Estimated by a model fitted to DFT

ML-predicted HSE06 run on rutile TiO2, Cl on O's site next to a vacancy of Ti finished: pair binding energy (Cl_O(+1) + v_Ti(0) → Cl_O–v_Ti(+1)) = 1.12 eV
estimated HSE06 run on polar orthorhombic HfO2, complex of an extra, interstitial hydrogen atom and a potassium atom at an interstitial site finished: binding energy (positive if they attract) (between neutral defects) = 3.62 eV
surrogate HSE06 run on wurtzite ZnO (space group P63mc), P at an O site beside a Cl_O substitution finished: neutral binding energy = 1.54 eV
ML-estimated HSE06 run on bixbyite In2O3, Ca on In's site next to interstitial Ni finished: binding energy (positive if they attract) (Ca_In(-1) + Ni_i(+2) → Ca_In–Ni_i(+1)) = 1.25 eV
ML-predicted HSE06 run on β-Ga2O3 (space group C2/m), complex of the La-on-Ga substitution and N on the O sublattice at nearest-neighbour separation finished: binding energy with pair and constituents neutral = -0.35 eV
ML-predicted HSE06 run on θ-Al2O3, nearest-neighbor pair of a lithium interstitial and an aluminum vacancy finished: binding energy of the pair in charge state -1 = 2.66 eV
ML-HSE06 run on silicon, complex of As substituting for Si and an extra, interstitial Li atom finished: binding energy (positive if they attract) (As_Si(+1) + Li_i(+1) → As_Si–Li_i(+2)) = -0.47 eV
ML-predicted HSE06 run on zinc-blende GaAs (space group F-43m), nearest-neighbor pair of a missing Ga atom and Re replacing a Ga atom finished: complex binding energy, Re_Ga(0) + v_Ga(-3) → Re_Ga–v_Ga(-3) = 0.23 eV